Machine-learning estimates for possibly hypothetical materials (not calculations)

We ran ML-r2SCAN shifted to the HSE06 gap on Ba1 Li2 O4 Ti1 in I-42m and found that its optical anisotropy Δn (589 nm) is 0.0148.
We ran ML-DFT (r2SCAN) on In3 Rh2 Zr2 in P-42m and found that its ε2 at 633 nm is 20.5.